A machine-learned model estimated all of the following values to approximate the stated functional; they are not calculations or measurements. Some random noise has been added.

Here the dopant segregation energy (positive if the dopant prefers the semiconductor interior to every interface site) for Al at an interstitial site at an interface site in the MoNi3/Si(110) stack (remark: an idealized interface) is given by surrogate r2SCAN as about -2.8 eV.
[surrogate r2SCAN] The best-site segregation energy for the W (bcc)/Si(111) heterointerface hosting one Nb atom in an interstitial position (remark: an idealized interface) is -2.4 eV.
Applied to an interface between Ti3Ir (relaxed from COD 1537950) and Si(110) containing N substituting for Si (remark: an idealized interface), surrogate r2SCAN gives the segregation energy per atom (most stable interface position minus a position inside the semiconductor) as -1.62 eV.
The short answer is that the surrogate r2SCAN best-site segregation energy for substitutional Sn at the Hf5Ge3/SiGe(110) interface (remark: an idealized interface) is about 0.0 eV.
Within surrogate r2SCAN, the energy of segregation (dopant at the optimal interface site minus dopant in the semiconductor) for substitutional Se at the interface of SiGe3(001) with an overlayer of amorphous Ta0.8Zr0.2O2.4 (remark: an idealized interface; a learned potential made the glass) comes to -1.54 eV.
According to surrogate r2SCAN, the segregation energy per dopant atom for a single Te atom replacing Si at the boundary between Si(111) and a film of IrGe (remark: an idealized interface) equals -1.0 eV.
Surrogate r2SCAN predicts the interface segregation energy (referenced to the dopant inside the semiconductor, negative if the best interface site attracts it) for substitutional Se placed at the Li-on-Ge(110) interface (remark: an idealized interface) to be about -2.8 eV.
This section concerns a single Hf interstitial where YS meets Si(111) (remark: an idealized interface), whose interface segregation energy (referenced to the dopant inside the semiconductor, negative if the best interface site attracts it) in surrogate r2SCAN is about -2.4 eV.
For a system consisting of an extra C atom between lattice sites at the interface between amorphous Sc0.9Si0.1O1.55 and Ge(001) (remark: an idealized interface; a learned potential made the glass), the surrogate r2SCAN interfacial segregation energy (energy at the preferred interface site, taking the semiconductor interior as zero) is about -1.41 eV.
When the P_Si substitutional defect where amorphous Al2O3 meets Si(001) (remark: an idealized interface; a learned potential made the glass) is treated with surrogate r2SCAN, the dopant segregation energy (best interface site relative to the semiconductor interior, negative if the interface is preferred) is -0.6 eV.
In the case of substitutional Mg on the Si site placed at the Lu (hcp)-on-SiGe(110) interface (remark: an idealized interface), the interfacial segregation energy (energy at the preferred interface site, taking the semiconductor interior as zero) from surrogate r2SCAN is about -2.1 eV.
Within the surrogate r2SCAN approximation, the interface segregation energy (lowest-energy interface site minus semiconductor bulk site) for an extra H atom between lattice sites in the interfacial region of CoSi (FeSi type)/Si(110) (remark: an idealized interface) takes the value -1.2 eV.
The interfacial dopant segregation energy for an extra Ta atom between lattice sites at the interface that Si(111) forms with VGe2 (remark: an idealized interface), according to surrogate r2SCAN, is about -2.66 eV.
According to surrogate r2SCAN, the dopant segregation energy for an interstitial Co atom at the IrSi (MnP type)/Si(110) interface (remark: an idealized interface) equals about -1.2 eV.
Entry for an extra Li atom between lattice sites at the plane of contact between Hf2Si and Ge(001) (remark: an idealized interface): surrogate r2SCAN interface segregation energy (lowest-energy interface site minus semiconductor bulk site) = -0.45 eV.
Evaluating the dopant segregation energy (best interface site relative to the semiconductor interior, negative if the interface is preferred) for one Cu atom in an interstitial position at the W (bcc)/Si(111) interface (remark: an idealized interface) with surrogate r2SCAN gives -0.76 eV.
In this work, the interface segregation energy (lowest-energy interface site minus semiconductor bulk site) for Zr at an interstitial site at the interface of ZrSi2 (C49) on Ge(111) (remark: an idealized interface) at the surrogate r2SCAN level is -2.4 eV.
